Estimates, from a fitted model

Columns: ML-estimated band gap [eV]; ML-estimated bulk modulus [GPa]; ML-estimated relative permittivity
Ba0.26Sr0.74NiF4, 5.11, 68, 8.1
Na2Ga2SiS6, 3.64, 29.2, 8.2
NaBi5PbO9, 2.64, 43.5, 32.7
SrLiS4P, 3.80, 32.7, 9.4
Ga0.9In0.1Ta4Se8 (space group F-43m), 0.10, 89, 16.3
Rb2Na2TiS4, 2.94, 19.3, 7.3
Zn0.7Cd0.3Se, 2.29, 60, 9.2
Mg0.13Cd0.87Se, 2.02, 52, 9.3
Ba5(SbO3)3F, 3.19, 47.0, 12.3
Ni0.6Ta0.4S2, 0.81, 44.3, 15.7
BiGdO9W2, 3.49, 100, 24.1
Cr0.8V0.2CuCa0.05O2, 2.50, 151, 11.3
EuTe0.9Se0.1, 2.00, 40.9, 12.1
NbHS2 (space group P63/mmc), 2.51, 47.9, 10.7
Sn0.31Pb0.69S, 0.75, 44.5, 166
Al0.9Ga0.1Sb, 1.53, 57, 12.3
CdAgPSe4, 2.00, 36.6, 10.9
Rb6Li2As2Se9, 1.81, 16.5, 7.9
Pb0.9Sr0.1Te, 0.44, 41.2, 282
Pb3.68Co0.32Br6Se, 2.28, 22.9, 27.0
Cu0.97Ag0.03I, 3.01, 36.5, 6.7
LiP(SiO3)2 (space group C2/c), 7.50, 64, 5.9
Mn0.08Al0.92F3, 6.09, 40.8, 4.97
K4Fe2W2O11, 2.17, 94, 17.5